Surrogate-model predictions for materials that may not exist

RhCo₅ [P6̄2m, hexagonal] by ML-r2SCAN+rVV10 -> elastic shear modulus 96 GPa